None of the values below was calculated or measured; each is a machine-learned estimate of what the named method would yield. Some random noise has been added.

If you need the complex binding energy (neutral pair from neutral constituents, > 0 is attractive) for the boron-calcium pair (B_Ge–Ca_Ge) in zinc-blende Si0.5Ge0.5 (compositionally ordered alloy), ML-estimated HSE06 gives 0.9 eV.
For a single CV defect in diamond cubic Si (Fd-3m) with molybdenum at an interstitial site attached, we find the ML-estimated HSE06 neutral-interstitial binding energy to be 4.0 eV.
Applied to the S_Si–Ag_i complex in zincblende SiGe (ordered arrangement of the alloy atoms), ML-estimated HSE06 gives the pair binding energy (positive if bound) for neutral pair from neutral constituents as about 0.6 eV.
Based on ML-estimated HSE06, the binding energy of the added interstitial for the complex formed when one lithium atom in an interstitial position joins a single Ga2V defect in silicon (remark: all defects neutral) is estimated at 1.1 eV.
